Predictions of a model fitted to DFT.

ML-r²SCAN with HSE06 band edges gives Ge on In's site in InAlP2 in P-4m2 (remark: further charges may be stable) a charge-state transition level (−/0) referenced to the VBM of 2.04 eV.

ML-r²SCAN+rVV10 with HSE06 band edges gives a K2NiF4-type Ba<sub>2</sub>ZrS<sub>4</sub>(001)/tetragonal KInTe<sub>2</sub>(211) junction a VBO (Ba<sub>2</sub>ZrS<sub>4</sub> − KInTe<sub>2</sub>) of -0.66 eV.

ML-r²SCAN+rVV10 gives Si<sub>3</sub>SnSeO<sub>9</sub> in P1 a shear modulus of 30.4 GPa.

ML-r²SCAN with HSE06 band edges predicts that 3C-SiC(001) with a MoNi<sub>4</sub> overlayer (remark: this method failed a lab check) has an n-type Schottky barrier height of 0.69 eV.

ML-DFT (r2SCAN) gives CoSi<sub>4</sub>Sn<sub>2</sub>Rh<sub>2</sub> in I4/mmm a predicted energy band gap of 0.00 eV.

ML-hybrid DFT (HSE06) gives Cu<sub>6</sub>P<sub>4</sub>Te<sub>9</sub> in P-1 a predicted energy band gap of 0.89 eV.

ML-r²SCAN+rVV10 gives Mg(10-10)/antimonene monolayer an ideal work of separation (unrelaxed) of 0.63 J/m^2.

ML-r²SCAN+rVV10 predicts that monoclinic NbTe<sub>2</sub>(20-1) with an orthorhombic YF<sub>3</sub>(010) overlayer (remark: this method failed a lab check) has a work of separation of 0.28 J/m^2.

ML-DFT (r2SCAN) gives Sr<sub>6</sub>YInBi<sub>6</sub>O<sub>18</sub> in R-3 a r2SCAN electronic dielectric constant of 4.36.

ML-DFT (r2SCAN) predicts that PtRh<sub>5</sub>Co<sub>4</sub> in P-3 has a shear modulus of 105 GPa.

ML-r²SCAN+rVV10 with HSE06 band edges gives antisite copper on the chromium sublattice in TiCrCuS<sub>4</sub> in Cm (under the most favorable growth conditions for the defect) (remark: further charges may be stable) a defect formation energy E^f for a mid-gap Fermi level of 0.98 eV.

ML-r²SCAN+rVV10 predicts that amorphous AsTeSe (atomic ratio As:Te:Se = 24:38:38) (remark: a learned potential made the glass) has a mass per unit volume of 5.00 g/cm³.

ML-r²SCAN+rVV10 predicts that bilayer CrCu<sub>2</sub>S<sub>4</sub> (remark: this method failed a lab check) has a work of separation of 0.321 J/m^2.

ML-hybrid DFT (HSE06) predicts that barium replacing cesium in cubic K<sub>2</sub>CsSb (remark: further charges may be stable) has a charge-state transition level (0/+) referenced to the VBM of 1.80 eV.

ML-DFT (r2SCAN) predicts that a (10-11)-oriented TiAs surface in P6<sub>3</sub>/mmc has an E<sub>vac</sub> − E<sub>F</sub> of 3.21 eV.

ML-DFT (r2SCAN) gives a (10-10)-oriented Al<sub>3</sub>V<sub>5</sub>C surface in P6<sub>3</sub>/mcm a surface energy per unit area of 2.26 J/m^2.